Machine-learning estimates for materials that may not exist (not calculations)

According to ML-r²SCAN+rVV10, Im-3m Li(100) on P63/mmc Ti(0001) (remark: this method failed a lab check) has a work of interfacial separation of 1.9 J m-2.